# ML estimates for known or invented materials (not simulated directly)

## BaGa<sub>2</sub>Ge<sub>2</sub>O<sub>8</sub> (#14), N-for-O substitution
ML-HSE06 results
remark: further charges may be stable
charge-state transition level (0/-1) referenced to the VBM: 3.13 eV

## In<sub>3</sub>Si<sub>2</sub>Rh<sub>9</sub>Se<sub>2</sub>O<sub>20</sub> (#14)
ML-r²SCAN results
effective mass (holes): 5.6 m_0

## BaBAlO<sub>x</sub> glass (Ba:B:Al = 48:28:24)
ML-r2SCAN with HSE06's shift results
remark: a learned potential made the glass; this method failed a lab check
predicted Tauc-plot optical bandgap: 5.26 eV

## LiSn<sub>2</sub>N<sub>3</sub> (lithium tin nitride) (#176)
ML-HSE06 results
high-frequency dielectric constant: 5.27

## amorphous SiO2/HfO2 with an oxide layer of 75% Mg and 25% Y
ML-r²SCAN results
remark: a learned potential made the glass; this method failed a lab check; the HfO2 is largely crystalline
change in threshold voltage: -0.366 V

## Au (#225), Mn at infinite dilution
ML-r²SCAN results
enthalpy of dissolution of the solute from its elemental form: -0.88 eV

## Zr<sub>6</sub>Al<sub>10</sub>VFe<sub>6</sub>Pd (#127)
ML-r²SCAN results
plasma frequency: 1.95 eV

## red lead (100) [Pbam] on an indium vanadate (112) [Cmcm] substrate
ML-r2SCAN+rVV10 results
remark: this method failed a lab check
work of separation W<sub>sep</sub>: 0.98 J m-2

## face-centered cubic Zr, Pt at infinite dilution
ML-r²SCAN results
enthalpy of dissolution of the solute from its elemental form: -1.59 eV

## Rh (#225), In at infinite dilution
ML-r²SCAN results
enthalpy of dissolution of the solute from its elemental form: -0.41 eV

## LaH<sub>3</sub>CSO<sub>7</sub> (#5)
ML-HSE06 results
predicted bandgap: 6.86 eV

## Y6V2Pt3Se16 (P-1), at 300 K
ML-r2SCAN+rVV10 results
isotopically pure lattice thermal conductivity: 0.99 W m⁻¹ K⁻¹

## Ge2SSe (R3m), interstitial Se
ML-HSE06 results
remark: further charges may be stable
charge-state transition level (0/-1) referenced to the VBM: 0.22 eV

## YSc<sub>x</sub>In<sub>1−x</sub>O<sub>3</sub> (x = 0.25)–sodium antimonate heterointerface on a (001) K<sub>0.5</sub>Na<sub>0.5</sub>Nb<sub>0.5</sub>Sb<sub>0.5</sub>O<sub>3</sub> substrate
an ML model of a dielectric-dependent hybrid + spin-orbit coupling results
remark: this method failed a lab check
valence band lineup (YSc<sub>0.25</sub>In<sub>0.75</sub>O<sub>3</sub> measured from NaSbO<sub>3</sub>): 0.86 eV

## MgBeSi2P4 (P1)
ML-DD-RSH-CAM with spin-orbit coupling results
predicted bandgap: 2.12 eV

## Pt3Sn(111) on MgO(001) (rock salt structure)
ML-r2SCAN+rVV10 with HSE06 band edges results
electron injection barrier: 4.05 eV

## Cr (#229), Ta at infinite dilution
ML-r²SCAN results
enthalpy of dissolution of the solute from its elemental form: 0.64 eV

## Cs2K2Se (R-3m)
ML-r²SCAN results
E<sub>form</sub>: -0.71 eV per atom

## LaNi<sub>3</sub>/InAlAs<sub>2</sub> (110) stack
ML-r²SCAN results
interfacial energy: -0.86 J m-2

## YMg<sub>2</sub>CBi (#123), neutral missing Bi atom, Bi-rich conditions
ML-r²SCAN results
E<sub>f</sub>: 3.16 eV

## CrSb<sub>2</sub> (chromium antimonide) (#15), (010) slab
ML-r2SCAN+rVV10 results
workfunction: 4.57 eV

## Zr<sub>2</sub>TiZnC (zirconium titanium zinc carbide) (#123), (110) slab
ML-RPBE results
DFT (RPBE) adsorption energy for H*: -0.85 eV

## rhodium silicide/β-Ga<sub>2</sub>O<sub>3</sub> (-201) stack
ML-r2SCAN with HSE06 band edges results
remark: this method failed a lab check
electron injection barrier: 0.10 eV